A fitted model's guesses for real and hypothetical materials.

Task: estimate the ML-HSE06 + spin-orbit coupling result for the GaAs$_{1-x}$Sb$_{x}$ (x = 0.9375)/Cd$_{0.5625}$Mg$_{0.4375}$S$_{0.25}$Se$_{0.75}$ interface on a (001) In$_{0.625}$Al$_{0.375}$As substrate.
Answer: predicted E$_{g}$(GaAs$_{0.0625}$Sb$_{0.9375}$) 0.66 eV

Q: What does ML-HSE06 + spin-orbit coupling give for the In$_{0.75}$Al$_{0.25}$As$_{0.375}$P$_{0.625}$/Al$_{0.3125}$Ga$_{0.6875}$As$_{0.5}$Sb$_{0.5}$ interface on a (001) ZnSe$_{0.8125}$Te$_{0.1875}$ substrate?
A: The predicted E$_{g}$(In$_{0.75}$Al$_{0.25}$As$_{0.375}$P$_{0.625}$) is 1.55 eV.

Q: What does ML-HSE06 + spin-orbit coupling give for the AlSb/InP interface on a (110) InP substrate?
A: The predicted E$_{g}$(AlSb) is 0.85 eV.

Task: estimate the ML-HSE06 + spin-orbit coupling result for the Si$_{0.21875}$Ge$_{0.65625}$Sn$_{0.125}$/Si$_{1-x}$Ge$_{x}$ (x = 0.21875) interface on a (110) Ge substrate.
Answer: predicted E$_{g}$(Si$_{0.21875}$Ge$_{0.65625}$Sn$_{0.125}$) 0.58 eV

Task: estimate the ML-HSE06 + spin-orbit coupling result for the Al$_{x}$Ga$_{1-x}$N (x = 0.5)/In$_{0.0625}$Al$_{0.0625}$Ga$_{0.875}$N interface on a (0001) Al$_{0.1875}$Ga$_{0.8125}$N substrate.
Answer: predicted E$_{g}$(Al$_{0.5}$Ga$_{0.5}$N) 4.20 eV

Q: What does ML-HSE06 + spin-orbit coupling give for In0.3125Al0.3125Ga0.375P/Al0.1875Ga0.8125As on AlAs(001)?
A: The predicted E$_{g}$(In$_{0.3125}$Al$_{0.3125}$Ga$_{0.375}$P) is 2.01 eV.

Q: What does ML-HSE06 + spin-orbit coupling give for Si0.25Ge0.75/Si0.8125Ge0.1875 on Si0.25Ge0.75(110)?
A: The predicted E$_{g}$(Si$_{0.25}$Ge$_{0.75}$) is 0.90 eV.

Task: estimate the ML-HSE06 + spin-orbit coupling result for the In$_{0.5}$Al$_{0.4375}$Ga$_{0.0625}$As/In$_{0.25}$Al$_{0.75}$As$_{0.5625}$Sb$_{0.4375}$ interface on a (001) In$_{0.0625}$Ga$_{0.9375}$Sb substrate.
Answer: predicted E$_{g}$(In$_{0.5}$Al$_{0.4375}$Ga$_{0.0625}$As) 0.74 eV

Q: What does ML-HSE06 + spin-orbit coupling give for the In$_{x}$Al$_{1-x}$As (x = 0.6875)/In$_{0.8125}$Al$_{0.1875}$As$_{0.5625}$P$_{0.4375}$ interface on a (001) GaSb substrate?
A: The predicted E$_{g}$(In$_{0.6875}$Al$_{0.3125}$As) is 0.70 eV.

Task: estimate the ML-HSE06 + spin-orbit coupling result for In0.125Ga0.875As/In0.3125Al0.6875As on InP(001).
Answer: predicted E$_{g}$(In$_{0.125}$Ga$_{0.875}$As) 0.61 eV

Q: What does ML-HSE06 + spin-orbit coupling give for the AlAs$_{1-x}$P$_{x}$ (x = 0.5625)/GaAs$_{1-x}$P$_{x}$ (x = 0.375) interface on a (001) AlAs$_{0.3125}$P$_{0.6875}$ substrate?
A: The predicted E$_{g}$(AlAs$_{0.4375}$P$_{0.5625}$) is 2.06 eV.

Q: What does ML-HSE06 + spin-orbit coupling give for the AlAs$_{1-x}$P$_{x}$ (x = 0.6875)/GaAs interface on a (001) GaAs substrate?
A: The predicted E$_{g}$(AlAs$_{0.3125}$P$_{0.6875}$) is 1.86 eV.

Q: What does ML-HSE06 + spin-orbit coupling give for the In$_{x}$Al$_{1-x}$P (x = 0.1875)/AlAs interface on a (001) InP substrate?
A: The predicted E$_{g}$(In$_{0.1875}$Al$_{0.8125}$P) is 1.61 eV.

Task: estimate the ML-HSE06 + spin-orbit coupling result for the In$_{0.375}$Ga$_{0.625}$As$_{0.8125}$Sb$_{0.1875}$/GaAs$_{1-x}$Sb$_{x}$ (x = 0.3125) interface on a (001) InP substrate.
Answer: predicted E$_{g}$(In$_{0.375}$Ga$_{0.625}$As$_{0.8125}$Sb$_{0.1875}$) 0.483 eV

Q: What does ML-HSE06 + spin-orbit coupling give for the In$_{x}$Ga$_{1-x}$P (x = 0.3125)/Hg$_{0.125}$Zn$_{0.6875}$Cd$_{0.0625}$Mg$_{0.125}$S$_{0.9375}$Se$_{0.0625}$ interface on a (001) ZnTe substrate?
A: The predicted E$_{g}$(In$_{0.3125}$Ga$_{0.6875}$P) is 0.77 eV.

Q: What does ML-HSE06 + spin-orbit coupling give for the In$_{0.125}$Ga$_{0.875}$As$_{0.625}$Sb$_{0.375}$/CdS$_{1-x}$Se$_{x}$ (x = 0.125) interface on a (001) InP substrate?
A: The predicted E$_{g}$(In$_{0.125}$Ga$_{0.875}$As$_{0.625}$Sb$_{0.375}$) is 0.60 eV.

Q: What does ML-HSE06 + spin-orbit coupling give for In0.5625Al0.4375As0.75Sb0.25/Al0.8125Ga0.1875As on GaAs(001)?
A: The predicted E$_{g}$(In$_{0.5625}$Al$_{0.4375}$As$_{0.75}$Sb$_{0.25}$) is 0.91 eV.

Task: estimate the ML-HSE06 + spin-orbit coupling result for the In$_{x}$Ga$_{1-x}$As (x = 0.5)/In$_{0.25}$Al$_{0.75}$As$_{0.1875}$Sb$_{0.8125}$ interface on a (110) InP substrate.
Answer: predicted E$_{g}$(In$_{0.5}$Ga$_{0.5}$As) 0.63 eV

Task: estimate the ML-HSE06 + spin-orbit coupling result for InP/Al0.875Ga0.125Sb on InP(001).
Answer: predicted E$_{g}$(InP) 1.37 eV

Task: estimate the ML-HSE06 + spin-orbit coupling result for Zn0.6875Cd0.3125Se/Zn0.8125Cd0.1875Se on GaAs(001).
Answer: predicted E$_{g}$(Zn$_{0.6875}$Cd$_{0.3125}$Se) 1.88 eV

Q: What does ML-HSE06 + spin-orbit coupling give for the Hg$_{x}$Cd$_{1-x}$Te (x = 0.125)/Hg$_{x}$Zn$_{1-x}$Te (x = 0.625) interface on a (001) CdTe substrate?
A: The predicted E$_{g}$(Hg$_{0.125}$Cd$_{0.875}$Te) is 1.02 eV.

Task: estimate the ML-HSE06 + spin-orbit coupling result for In0.375Al0.375Ga0.25As0.8125P0.1875/Cd0.375Mg0.625S0.25Se0.375Te0.375 on InP(001).
Answer: predicted E$_{g}$(In$_{0.375}$Al$_{0.375}$Ga$_{0.25}$As$_{0.8125}$P$_{0.1875}$) 1.32 eV

Q: What does ML-HSE06 + spin-orbit coupling give for the Hg$_{x}$Mg$_{1-x}$S (x = 0.25)/Al$_{0.8125}$Ga$_{0.1875}$As$_{0.875}$P$_{0.125}$ interface on a (001) GaAs substrate?
A: The predicted E$_{g}$(Hg$_{0.25}$Mg$_{0.75}$S) is 2.83 eV.

Task: estimate the ML-HSE06 + spin-orbit coupling result for GaAs0.3125Sb0.6875/In0.625Al0.375As on In0.045Ga0.955As(110).
Answer: predicted E$_{g}$(GaAs$_{0.3125}$Sb$_{0.6875}$) 0.501 eV